# Predictions of a model fitted to DFT for real and hypothetical materials

Q: What does ML-r2SCAN+rVV10 give for the Y$_{3}$WO$_{6}$Cl$_{3}$(10$\bar{1}$0) surface (space group P6$_{3}$/m)?
A: The ionisation energy is 7.49 eV.

Task: estimate the ML-r2SCAN+rVV10 result for ZrSnGe$_{2}$Se$_{6}$ (space group P312).
Answer: effective mass of electrons 1.07 m_0

Task: estimate the ML-r²SCAN result for the MgInF$_{3}$(111) surface (space group Pm$\bar{3}$m).
Answer: ionisation energy 5.78 eV

Q: What does an ML model of the study of a defect (r2SCAN, against HSE06's band edges, with one trapped carrier's self-interaction removed) give for a Be interstitial defect ($\mathrm{Be_{i}}$) in MgGeO$_{3}$ (space group Cmcm) (remark: further charges may be stable)?
A: The energy of formation of the defect with the Fermi energy at the gap centre, in the growth limit that favours it is 1.57 eV.

Q: What does ML-r2SCAN+rVV10 with HSE06 band edges give for the Sb(0001)/monolayer ZrSe$_{3}$ junction (remark: this method failed a lab check)?
A: The electron barrier height is 0.40 eV.

Task: estimate the ML-GW (G0W0@r2SCAN) result for Ba$_{9}$Ca$_{17}$MgO$_{27}$ (space group P3m1).
Answer: predicted band-gap energy 4.78 eV

Q: What does ML-RPBE give for the (110) surface of LaAg2Au4 (space group I4/mmm)?
A: The RPBE adsorption energy of H is 0.11 eV.

Task: estimate the ML model of a learned potential result for GeSiTeS glass (atomic ratio Ge:Si:Te:S = 5:30:57:8).
Answer: mass density 4.03 g/cc